Machine-learning estimates, not calculations

[estimated HSE06] 4H-SiC, C on Si's site next to Sc on C's site: pair binding energy for a Fermi level at the valence band's top = 2.44 eV
[ML-estimated HSE06] diamond cubic Si [Fd-3m], 1NN complex of interstitial Be with Te at a site normally held by Si: binding energy with the Fermi level at the valence band's top = -0.28 eV
[estimated HSE06] wurtzite GaN, In on Ga's site next to a vacancy of Ga: neutral complex dissociation energy = 0.11 eV
[surrogate HSE06] α-Al2O3, Ge on Al's site next to Nb on Al's site: binding energy (positive if they attract) (Fermi level at the valence band's top) = -0.81 eV
[ML-HSE06] monoclinic HfO2, B on the Hf site next to Sc substituting for Hf: pair binding energy for a Fermi level at the host's own trapped hole's level = 0.79 eV
[ML-HSE06] CuAu-I ordered InGaAs2 [P-4m2], substitutional Mg on the Ga sublattice beside As replacing an In atom, an ordered alloy: neutral-state association energy = 1.03 eV
[ML-HSE06] rock-salt MgO, C on Mg's site next to interstitial H: energy gain upon C_Mg(-2) + H_i(-1) → C_Mg–H_i(-3) = 3.2 eV
[ML-predicted HSE06] beta-Ga2O3 [C2/m], substitutional Sn on the Ga sublattice next to Te in place of one O atom: reaction energy gain for Sn_Ga(+1) + Te_O(+2) → Sn_Ga–Te_O(+3) = -0.98 eV